Surrogate-model predictions

formula & case & method & fixed-charge binding energy for Sc_Hf(0) + Si_Hf(+1) → Sc_Hf–Si_Hf(+1) [eV] \\
\hline
polar orthorhombic HfO2 & nearest-neighbor pair of a Si atom occupying a Hf site and substitutional Sc on the Hf sublattice & surrogate HSE06 & 0.37 \\